Surrogate-model predictions

1. Fm-3m ZrC(100) on Fd-3m LaRh2(100): estimated r2SCAN+rVV10 ideal work of separation (W$_{sep}$) 2.6 J/m^2
2. Sc$_2$C(01$\bar{1}$1) (P$\bar{3}$m1) grown on V$_3$Si(100) (Pm$\bar{3}$n): estimated r2SCAN+rVV10 ideal work of separation (W$_{sep}$) 3.13 J/m^2
3. Pbcm PbO(100) on Ibam SiS2(100): estimated r2SCAN+rVV10 ideal work of separation (W$_{sep}$) 0.15 J/m^2
4. ZrPtGe(001) (Pnma) grown on ZrSiO$_4$(100) (I4$_1$/amd): estimated r2SCAN+rVV10 (remark: this method failed a lab check: work of separation) ideal work of separation (W$_{sep}$) 1 J/m^2
5. TiSe$_2$(0001) (P$\bar{3}$m1) grown on NiBr$_2$(0001) (R$\bar{3}$m): estimated r2SCAN+rVV10 (remark: this method failed a lab check: work of separation) ideal work of separation (W$_{sep}$) 0.3 J/m^2
6. GaAs(110) (F$\bar{4}$3m) grown on YSF(10$\bar{1}$0) (P6$_3$/mmc): estimated r2SCAN+rVV10 ideal work of separation (W$_{sep}$) 0.73 J/m^2
7. Ru(10$\bar{1}$0) (P6$_3$/mmc) grown on Fe$_3$Al$_2$Si$_4$(001) (Cmcm): estimated r2SCAN+rVV10 ideal work of separation (W$_{sep}$) 5.11 J/m^2
8. V(111) (Im$\bar{3}$m) grown on TaRu(111) (P4/mmm): estimated r2SCAN+rVV10 ideal work of separation (W$_{sep}$) 5.36 J/m^2